The numbers that follow are not calculations or measurements: all are machine-learned estimates of what the specified method would give. Some random noise has been added.

The relaxed film-substrate work of separation that surrogate r2SCAN assigns to the Ni(001)/rock salt-type TiN(001) boundary decorated with an amount of F equivalent to 0.46 ML (remark: not checked against measurements) is 0.5 J/m².
With the surrogate r2SCAN functional, the relaxed film-substrate work of separation for an interface holding B at an areal density of 9.3 nm^-2 between In(101) and MoSi-ended Mo3Si(001) (A15 structure) (remark: not checked against measurements) works out to 1.5 J/m².
The surrogate r2SCAN+rVV10 functional places the work of separation for a layer of Au(111) on a substrate of B-ended W2B(001) (CuAl2 structure) with 7.6 atoms/nm² of Al sandwiched between them (remark: this method has passed no lab check, and failed one on pairs that react) at 2.9 J/m².
For the Nb(110)/Ti-ended Mn5Si3-type Ti5Si3(0001) stack with H at 0.44 monolayer coverage between the layers (remark: this method has passed no lab check, and failed one on pairs that react), the surrogate r2SCAN+rVV10 work of separation (relaxed, with the impurity staying on whichever surface gives the lower energy) is about 3.2 J/m².
For a system consisting of the Sr(001)-on-rock salt-type ZrC(001) interface carrying S at a dose of 1.3e15 cm^-2 (remark: not checked against measurements), the surrogate r2SCAN relaxed separation work is about 0.0 J/m².
The surrogate r2SCAN value of the separation energy per unit area (after relaxation, impurity kept on the side that minimizes the energy) for an overlayer of Hf(0001) on Fe2P-type Pd2Si(11-21) with C at a coverage of 1.08 ML at the buried interface (remark: not checked against measurements) is about 1.6 J/m².
System: the RuAl(110)/orthorhombic perovskite-type LaScO3(001) stack with F at 0.19 monolayer coverage between the layers (remark: not checked against measurements); functional: surrogate r2SCAN; relaxed separation work: 1.54 J/m2.
Modelling CrB-type TaB(111) coated with Zn(0001), with 2.5 atoms/nm² of S at the boundary (remark: this method has passed no lab check, and failed one on pairs that react) with surrogate r2SCAN+rVV10, one finds that the relaxed work of separation is 1.65 J/m².
For the film-substrate work of separation (including relaxation, with the impurity remaining on the surface where it is more stable) for the Os(0001)/HfO2(101) (tetragonal zirconia structure) interface after the addition of 8.9 atoms of Mn per square nanometre (remark: this method failed a lab check: a work of adhesion's change between two substrates), the surrogate r2SCAN+rVV10 value is 2.5 J/m².
At the surrogate r2SCAN+rVV10 level, the work of separation (relaxed separated slabs minus the joined interface, per unit area, with the impurity on its preferred side) for an overlayer of Pt(111) on andalusite-type Al2SiO5(101) with an amount of Zr equivalent to 3/4 ML at the buried interface (remark: this method failed a lab check: a work of adhesion's change between two substrates) is about 0.52 J/m².
If you need the relaxed film-substrate work of separation for a film of Sn(100) on β-YF3-type YF3(010) with 1.4e15 atoms/cm² of B at the interface (remark: this method failed a lab check: a work of adhesion's change between two substrates), surrogate r2SCAN+rVV10 gives 0.3 J/m².
According to surrogate r2SCAN+rVV10, the work of separation (relaxed separated slabs minus the joined interface, per unit area, with the impurity on its preferred side) for the Cr(110)-on-N-ended TaN(0001) (tungsten carbide structure) interface carrying 3.4 atoms of S per square nanometre (remark: this method has passed no lab check, and failed one on pairs that react) equals 2.1 J/m².
Going by surrogate r2SCAN+rVV10, the separation energy per unit area (after relaxation, impurity kept on the side that minimizes the energy) for HfO2(-111) (baddeleyite structure) coated with Cu(001), with Cl at 0.86 monolayer coverage at the boundary (remark: this method failed a lab check: a work of adhesion's change between two substrates) should be about 0.42 J/m².
According to surrogate r2SCAN, the relaxed separation energy per unit area for the Pt(001)-on-X1 oxyorthosilicate-type La2SiO5(100) interface carrying 1.08 ML of Si (remark: not checked against measurements) equals 1.0 J/m².
With surrogate r2SCAN+rVV10, the relaxed adhesion energy (work per area to split the interface, minimized over which surface keeps the impurity) for the Au(001)-on-MgGa2O4(001) (spinel structure) interface carrying 5.8 atoms/nm² of Al (remark: this method failed a lab check: a work of adhesion's change between two substrates) is 1.3 J/m2.
[surrogate r2SCAN+rVV10] The film-substrate work of separation (including relaxation, with the impurity remaining on the surface where it is more stable) for the Os(0001)/β-gallia-type Ga2O3(100) stack with 1.2e15 atoms/cm² of B between the layers (remark: this method failed a lab check: a work of adhesion's change between two substrates) is 2.0 J/m².
